monolayer PdSe2 on IrTe2 was studied in ML-r2SCAN+rVV10, where its unrelaxed work of separation equals 0.3 J/m².

Within ML-r2SCAN+rVV10, ML MoSi2N4 in contact with Ti2CCl2 is found to have a unrelaxed work of separation of 0.3 J/m².

ML Bi2Se3 in contact with Mo(111) was studied in ML-r2SCAN+rVV10, where its unrelaxed work of separation equals 4.4 J/m².

monolayer ZrNCl on ZrSiTe was studied in ML-r2SCAN+rVV10, where its unrelaxed work of separation equals 0.2 J/m².

Within ML-r2SCAN+rVV10, ML HfS2 in contact with Ir(110) is found to have a unrelaxed work of separation of 2.1 J/m².

Within ML-r2SCAN+rVV10, ML SnO in contact with Td-MoTe2 is found to have a unrelaxed work of separation of 0.2 J/m².

Within ML-r2SCAN+rVV10, ML MoSSe (S side down) in contact with Ni(111) is found to have a unrelaxed work of separation of 1.5 J/m².

ML GeSe in contact with TiC(100) was studied in ML-r2SCAN+rVV10, where its unrelaxed work of separation equals 0.9 J/m².